Estimates, from a fitted model

# ML-estimated shear modulus G [GPa]; ML-estimated enthalpy of formation from the elements [eV/atom]; ML-estimated coefficient of thermal conductivity [W/(cm K)]; ML-estimated average volume per atom [Å³]
InBMo is 97, -0.20, 0.27, 14.04
La4In is 18.5, -0.31, 0.076, 34.5
Zr3V2 (P6_3/mmc, no. 194) is 23.4, -0.05, 0.09, 19.47
Zn0.74Fe0.162Mn0.018Mg0.08Al1.99O4 is 102, -3.1, 0.078, 9.58
Fe2GaMg is 46.1, -0.12, 0.11, 14.18
ZnFe3Te4 is 17.3, -0.23, 0.032, 24.6
LiCoSe2 is 28.4, -0.75, 0.028, 17.26
Gd2Ti1.84Zr0.16O7 is 97, -3.6, 0.016, 12.07
CdN2 is 27.3, 0.29, 0.064, 15.10
CdCu2 (P6_3/mmc, no. 194) is 33.4, -0.02, 1.6, 14.35
La3Sn13Pt4 is 34.2, -0.67, 0.15, 24.1
Ag0.98Zn0.02 is 30.1, 0.00, 3.6, 17.01
Ge3Ir is 54, -0.11, 0.09, 17.07
YbTl3 is 15.0, -0.31, 0.37, 26.4
EuV is 18.6, 0.10, 0.071, 26.3
Al3Zn8Cu5Ru6 is 73, -0.26, 0.44, 13.36
BaSe6 is 10.4, -0.64, 0.0067, 29.4
CoBGd (P4/nmm, no. 129) is 52, -0.41, 0.17, 15.12
Ni2SiH2O5 is 52, -1.8, 0.047, 9.39
CrTeP6Se19 is 9.3, -0.16, 0.012, 27.8
LiAlF4 is 47.9, -3.7, 0.070, 10.34
rubidium strontium fluoride is 21.8, -3.7, 0.024, 20.1
Ga0.65In0.35As0.079Sb0.921 is 28.6, -0.19, 0.048, 29.8
VRu2 is 103, -0.13, 0.23, 13.66
SmRhCo2In4O11 is 63, -1.9, 0.026, 11.94
Fd-3m Al0.05Fe1.95SiO4 is 71, -2.2, 0.040, 9.97
TePNi is 51, -0.31, 0.22, 17.79
Ge0.01Au0.99 (Fm-3m, no. 225) is 25.1, 0.02, 2.0, 16.91
Eu2Sn4O11 (C2/c, no. 15) is 71, -2.5, 0.057, 12.88
Sr2CrSbO6 is 77, -2.6, 0.032, 12.29
Cu0.94Fe0.06 is 50, 0.05, 1.2, 11.84
ScCoN2 is 95, -1.0, 0.28, 10.58